Machine-learning estimates for materials that may not exist (not first-principles results)

Compound; Space group; Functional; Result
orthorhombic In2 O4 Pd1; Immm; ML-r2SCAN+rVV10; plasma energy ħω_p 1.16 eV
hexagonal Ge1 In2 Ti6; P-62m; ML-r2SCAN; plasma energy ħω_p 1.92 eV
tetragonal Mn5 Ti1 V4; P4/mmm; ML-r2SCAN; plasma energy ħω_p 3.97 eV
orthorhombic Ag1 Co3 In1 Os3; Pmmm; ML-r2SCAN; plasma energy ħω_p 3.61 eV
tetragonal Ce1 Cu3 Mn4 O12; P4/mmm; ML-r2SCAN+U; plasma energy ħω_p 2.11 eV
orthorhombic Al2 Co2 Mn2 Pd1; Cmmm; ML-r2SCAN, from the Fermi surface; ⟨ħω_p⟩ 4.37 eV
hexagonal Bi2 Co1 Mo3 Zr3; P-62m; ML-r2SCAN; plasma energy ħω_p 2.35 eV
hexagonal Ge4 Pd6 Sr1; P-6m2; ML-r2SCAN; plasma energy ħω_p 3.65 eV
tetragonal Fe3 Pd2; P4/mmm; ML-r2SCAN; plasma energy ħω_p 6.28 eV
Ni3Ag; Pm-3m; ML-r2SCAN; plasma energy ħω_p 6.11 eV
LaGa6Cu3Ni9Ru2; P4/mmm; ML-r2SCAN; plasma energy ħω_p 3.13 eV
hexagonal Er5 Ge3 N1; P63/mcm; ML-r2SCAN; plasma energy ħω_p 1.03 eV
orthorhombic Ca1 La1 Mg4; Imm2; ML-r2SCAN; plasma energy ħω_p 3.04 eV
hexagonal La4 Ni1 Sb1; P-6m2; ML-r2SCAN; plasma energy ħω_p 2.06 eV
tetragonal As1 Ca1 Co7 P4 Sc1; I4mm; ML-r2SCAN; plasma energy ħω_p 3.06 eV
tetragonal Ni2 Ti1 Tm2; P4/mbm; ML-r2SCAN, from the Fermi surface; ⟨ħω_p⟩ 2.77 eV
orthorhombic Pt2 Si1 Sn1 Ta2 Y12; C222; ML-r2SCAN; plasma energy ħω_p 1.58 eV
cubic Ag3 Au4 Pd2 Sc7 Y3 Zn1; F-43m; ML-r2SCAN; plasma energy ħω_p 2.67 eV
rhombohedral Mg1 Ni1 Ta4; R-3; ML-r2SCAN; plasma energy ħω_p 2.75 eV
orthorhombic Cu1 Se1 Ti2; Pmmn; ML-r2SCAN; plasma energy ħω_p 2.87 eV
Y2Mg2In7Sn4Pd2Rh2; P4/nmm; ML-r2SCAN; plasma energy ħω_p 3.87 eV
tetragonal Al1 Ca5 Pd2; I4/mcm; ML-r2SCAN; plasma energy ħω_p 2.51 eV
orthorhombic Au1 Pd12 Sb2 Sc1; Pnnm; ML-r2SCAN; plasma energy ħω_p 3.22 eV
rhombohedral Ag1 Al1 S4 Sr1 Tl1; R-3m; ML-r2SCAN; plasma energy ħω_p 1.85 eV
tetragonal Hf2 Pd1 Ta2; I4/mmm; ML-r2SCAN; plasma energy ħω_p 4.84 eV
tetragonal Au3 Bi1 Pd4 Pt2; I4/mmm; ML-r2SCAN+rVV10; plasma energy ħω_p 4.55 eV
cubic Ba1 Tl1; Pm-3m; an ML model of the bands' velocities (r2SCAN, with PBEsol's spin-orbit correction); ħω_p (r²SCAN) 4.46 eV
Sc6AsS12; R-3; ML-r2SCAN; plasma energy ħω_p 1.33 eV
tetragonal C1 La5 S4; I4/m; ML-r2SCAN; ħω_p (r²SCAN) 4.16 eV
orthorhombic Ba1 Ca1 Te8 Y6; Cmmm; ML-r2SCAN+rVV10; plasma energy ħω_p 4.03 eV
monoclinic Ba3 Ir4 Mg7; C2/m; ML-r2SCAN; plasma energy ħω_p 2.63 eV
TiTaSe; P4/nmm; ML-r2SCAN+rVV10; plasma energy ħω_p 3.58 eV